Predictions of a model fitted to DFT for known or invented materials (not first-principles results):

Within ML-HSE06 + SOC, the Al0.4375Ga0.5625As0.5Sb0.5/InP heterojunction, coherently strained to (001)-oriented GaAs (remark: this method failed a lab check) is found to have a valence band discontinuity ΔEv (positive if higher in the first layer) of 0.75 eV.
A neutral In-site vacancy in monoclinic In2LuPd2 in No. 11 (In-rich chemical potentials) was studied in ML-r²SCAN, where its energy of formation equals 1.71 eV.